Values estimated by a neural network for real and hypothetical materials (not simulated directly)

[ML-HSE06] B(OH)3 (space group Ama2): ion-clamped dielectric constant = 2.2
[ML-HSE06] Ge₃TeS₂ (space group #64): ion-clamped dielectric constant = 14
[ML-r2SCAN] Li3Ni5O10 (space group P1) (remark: without LO-TO splitting): ω_max(Γ) = 681 1/cm
[ML-r2SCAN] Pt₄Rh₃Pd(103) slab (space group #123): electron work function = 5.2 eV
[ML-r²SCAN+rVV10] BiSnNi(101̄7) slab (space group #166): surface energy σ = 0.7 J m-2
[ML-PBEsol] Cd₆Ta₂Si₃Cl₄O₁₄ (space group #13): ion-clamped dielectric constant = 4.2
[ML-r2SCAN] La₅Dy₄Ge₆Ru₁₄C₆ (space group #119) (remark: 4f levels left out): estimated VBM–CBM gap = 0.0 eV
[ML-r²SCAN+rVV10] cubic TiC(100)/cubic Cu₃Au(100) interface, coincidence cell 2 (remark: this method failed a lab check): work of separation = 2.7 J m-2
[ML-r²SCAN+rVV10] PuSc₂K₂S₆ (space group #12): estimated VBM–CBM gap = 0.9 eV
[ML-HSE06] Ca4Al2Si2O11 (space group C2), La on Si's site (remark: further charges may be stable): transition level ε(0/-1) measured from the VBM = 1.3 eV
[ML-HSE06] Pd₂Ca₂BaSi₂ (space group #160): estimated VBM–CBM gap = 0.0 eV
[ML-r2SCAN] a-SiO₂/(Al,La)Ox/a-HfO₂ (Al:La = 50:50 in the interlayer) (remark: a learned potential made the glass; this method failed a lab check; the HfO2 is largely crystalline): ΔVT = -0.35 V
[ML-HSE06] calcium orthoplumbate (space group #91), gadolinium substituting for calcium (remark: further charges may be stable; 4f levels left out): transition level ε(+1/0) measured from the VBM = 3.0 eV
[ML-r²SCAN+U and HSE06] FeIn₄Ac₂LiO₁₂ (space group #148): ε(0) = 22
[ML-r²SCAN with HSE06 band edges] interface between YGe and AlGaN₂(101̄0) (remark: this method failed a lab check): electron injection barrier = 1.8 eV
[an ML model of a dielectric-dependent hybrid + spin-orbit coupling] LaSc₀.₇₅Al₀.₂₅O₃–BaTi₀.₇₅Hf₀.₂₅O₃ heterointerface, coherently strained to (001)-oriented PrScO₃ (remark: this method failed a lab check): Ev(LaAl₀.₂₅Sc₀.₇₅O₃) - Ev(BaHf₀.₂₅Ti₀.₇₅O₃) = -0.1 eV